{"formula": "ordered Mg₀.₅Cd₀.₅Se", "sg": "Pna2₁", "xc": "ML-HSEsol", "electronic permittivity": 4.96}
{"formula": "strontium niobium gallium silicate (Sr₃Ga₃NbSi₂O₁₄)", "sg": "P321", "xc": "ML-r²SCANh", "electronic permittivity": 3.21}
{"formula": "Li₇NbN₄", "sg": "P4₂/nmc", "xc": "ML-r²SCAN", "electronic permittivity by r2SCAN": 4.63}
{"formula": "Tl₂Zn₃Se₄", "sg": "P4̄m2", "xc": "ML-r²SCAN", "electronic permittivity by r2SCAN": 8.3}
{"formula": "CoAs₂O₆", "sg": "P2₁/c", "xc": "ML-r²SCAN+U and HSE06", "electronic permittivity": 3.70}
{"formula": "YGa₉Ge₆N₁₈", "sg": "P2/c", "xc": "ML-HSE", "electronic permittivity": 5.10}
{"formula": "Sr₂CaMgO₄", "sg": "F4̄3m", "xc": "ML-HSE", "electronic permittivity": 3.01}
{"formula": "BaTiSi2O7", "sg": "Cmcm", "xc": "ML-r²SCAN", "electronic permittivity": 3.10}
{"formula": "AuScZrS₄", "sg": "P1̄", "xc": "ML-HSE", "electronic permittivity": 7.66}
{"formula": "ordered Mg₀.₅Zn₀.₅S", "sg": "R3m", "xc": "ML-HSE", "electronic permittivity": 4.44}
{"formula": "Ba₉Nb₄Sb₂O₂₄", "sg": "P1", "xc": "ML-HSE", "electronic permittivity": 3.98}
{"formula": "La₁₀Zn₆O₂₁", "sg": "Ima2", "xc": "ML-HSE", "electronic permittivity": 4.07}
{"formula": "LiTlHgS₂", "sg": "C2/m", "xc": "ML-HSEsol", "electronic permittivity": 6.65}
{"formula": "Rb2VCu2MoSe7", "sg": "P21", "xc": "ML-r²SCAN", "electronic permittivity by r2SCAN": 6.32}
{"formula": "KBiP2Se6", "sg": "P21", "xc": "ML-HSE", "electronic permittivity": 6.64}
{"formula": "Er₂Cu(SO₄)₂(SeO₃)₂", "sg": "P1̄", "xc": "ML-r²SCAN and HSE06", "electronic permittivity": 3.02}
{"formula": "Cs₄AgI₃", "sg": "Cmmm", "xc": "ML-HSE", "electronic permittivity": 3.11}
{"formula": "Lu₁₄MoO₂₄", "sg": "P1", "xc": "ML-r²SCAN", "electronic permittivity": 4.18}
{"formula": "Bi2ScGaO6", "sg": "P21/c", "xc": "ML-HSE", "electronic permittivity": 5.72}
{"formula": "YbCrO₃ orthochromite", "xc": "ML-r²SCAN+U and HSE06", "electronic permittivity": 4.86}
{"formula": "Fe₂CrVO₆", "sg": "R3", "xc": "ML-HSE", "electronic permittivity": 6.01}
{"formula": "Ni3(PO4)2", "sg": "P21/c", "xc": "ML-HSE", "electronic permittivity": 3.16}
{"formula": "Mn₈Te₄SeS₃", "sg": "R3̄c", "xc": "ML-HSEsol", "electronic permittivity": 9.3}
{"formula": "bismuth oxyselenide (Bi₂O₂Se)", "sg": "I4/mmm", "xc": "ML-HSE", "electronic permittivity": 9.9}
{"formula": "Sr₂BN₂Cl", "sg": "Pnma", "xc": "ML-r²SCAN", "electronic permittivity by r2SCAN": 3.36}
{"formula": "Ca3SnTe5", "sg": "I-4m2", "xc": "ML-HSE", "electronic permittivity": 8.3}
{"formula": "SrLa2Ag2ZnTe3Se3", "sg": "Cm", "xc": "ML-r²SCAN", "electronic permittivity by r2SCAN": 7.75}
{"formula": "Fe₂UO₆", "sg": "P3̄1m", "xc": "ML-HSE", "electronic permittivity": 6.06}
{"formula": "MgMn2O4", "sg": "P21", "xc": "ML-r²SCAN+U", "electronic permittivity": 5.06}
{"formula": "SrCaHgSbAs", "sg": "Cmc2₁", "xc": "ML-HSE", "electronic permittivity": 11.2}
{"formula": "NaLaMgTeO6", "sg": "P21", "xc": "ML-HSE", "electronic permittivity": 3.46}
{"formula": "GeO", "sg": "P-31m", "xc": "ML-r²SCAN and r²SCAN+rVV10", "electronic permittivity": 5.72}